Machine-learning estimates, not calculations

## Zr5Si3(10-10) [P6_3/mcm]/AlTi4N3(0001) [P6_3/mmc]
surrogate r2SCAN+rVV10 results
work of separation: 4.48 J/m²

## Mo(110) [Im-3m]/BeO2H2(001) [P2_12_12_1]
surrogate r2SCAN+rVV10 results
remark: this method failed a lab check: work of separation
work of separation: 0.8 J/m²

## CuInSe2(101) [I-42d]/BP(111)B [F-43m]
surrogate r2SCAN+rVV10 results
work of separation: 0.89 J/m²

## Sr(111) on HfO2(101) (tetragonal zirconia structure)
surrogate r2SCAN+rVV10 results
remark: this method failed a lab check: a work of adhesion's change between two substrates
work of separation: 0.9 J/m²

## PtSi(101) [Pnma]/TiSi2(010) [Fddd]
surrogate r2SCAN+rVV10 results
work of separation: 2.84 J/m²

## TiRu(100) [Pm-3m]/PtSn(10-10) [P6_3/mmc]
surrogate r2SCAN+rVV10 results
work of separation: 3.38 J/m²

## Fm-3m KCl(100) on Fm-3m SrTe(100)
surrogate r2SCAN+rVV10 results
work of separation: 0.25 J/m²

## SiO2(001) [P4_12_12]/In2O3(110) [Ia-3]
surrogate r2SCAN+rVV10 results
work of separation: 2.3 J/m²

## P63/mmc Ti(0001) on Pnma Ca2SiO4(010)
surrogate r2SCAN+rVV10 results
remark: this method failed a lab check: work of separation
work of separation: 1.53 J/m²

## WN(10-10) [P-6m2]/ScTe(10-11) [P6_3/mmc]
surrogate r2SCAN+rVV10 results
work of separation: 2.01 J/m²

## Fm-3m Co2MnAl(110) on P63/mmc Ti(0001)
surrogate r2SCAN+rVV10 results
work of separation: 4.74 J/m²

## Co2AlSi2(0001) [P-3m1]/NbAs2(20-1) [C2/m]
surrogate r2SCAN+rVV10 results
work of separation: 1.92 J/m²

## I41/amd Mo2N(001) on P-31m CdAs2O6(10-12)
surrogate r2SCAN+rVV10 results
remark: this method failed a lab check: work of separation
work of separation: 2.25 J/m²

## Pb(111) [Fm-3m]/Nb5Se4(110) [I4/m]
surrogate r2SCAN+rVV10 results
work of separation: 0.83 J/m²

## NdCd(110) [Pm-3m]/CaNb2O6(100) [Pbcn]
surrogate r2SCAN+rVV10 results
remark: this method failed a lab check: work of separation
work of separation: 1.17 J/m²

## P-3m1 Co2AlSi2(0001) on Fm-3m Co2MnSi(111)
surrogate r2SCAN+rVV10 results
work of separation: 5.48 J/m²